Compound; Symmetry; System; Functional; Remark; Result
diindium selenide (In2Se); Pnnm; (010) surface plane; ML-r²SCAN; -; work function 4.00 eV
Nb3GaC4; Pm-3m; -; ML-PBEsol; -; estimated VBM–CBM gap 0.00 eV
Be4SiC3; P-4m2; (001) surface plane; ML-r²SCAN; -; surface energy γ 1.89 J m⁻²
NaNdS2; R-3m; sulfur vacancy; ML-r²SCAN+rVV10 with HSE06 band edges; "further charges may be stable; 4f levels left out"; E(+/0) - E_VBM 2.81 eV
P21/c Pb2O3(100) on a Pbam Bi2Al4O9(100) substrate; -; -; ML-r²SCAN+rVV10 with HSE06 band edges; -; valence-band offset (film minus the substrate) 0.26 eV
Ge0.71875Si0.28125/Ge0.6875Si0.3125 heterostructure grown on Si0.25Ge0.75(001); -; -; ML-HSE06 + spin-orbit coupling; this method failed a lab check; conduction-band offset (second layer minus the first layer) -0.03 eV
SrRhZnIn; R3m; -; ML-r²SCAN; -; free-carrier plasma frequency 4.91 eV
MnAl3Fe7B3O18; P-1; -; ML-r²SCAN+U; -; estimated VBM–CBM gap 2.00 eV
Zr8Cr3Ni2Pd3S22; P-31m; -; ML-HSE06; -; estimated VBM–CBM gap 0.00 eV
Zr2TcTl; P4/mmm; -; ML-r²SCAN; -; formation energy -0.32 eV atom⁻¹
amorphous Si14In13Te73; -; -; ML-r²SCAN; a learned potential made the glass; low-frequency dielectric constant 19.8
Rb6VCl8; Fm-3m; -; ML-r²SCAN+U+rVV10; without LO-TO splitting; highest phonon wavenumber at q = 0 (without LO–TO splitting) 226 cm^-1